# ML estimates

We ran ML-r²SCAN+U+rVV10 on GeMn2O8 [P-3] (at 300 K) and found that its lattice component of thermal diffusivity is 1.69 mm²/s. We ran ML-DFT-r2SCAN on tetragonal MgZnTiO4 [P4122] (at 300 K) and found that its lattice component of thermal diffusivity is 3.08 mm²/s. We ran ML-DFT-r2SCAN on Sr2TiAgPO9 [I-42d] (at 300 K) and found that its lattice component of thermal diffusivity is 0.63 mm²/s. We ran ML-DFT-r2SCAN on rhombohedral CaPtF6 [R-3] (at 300 K) and found that its lattice component of thermal diffusivity is 0.76 mm²/s.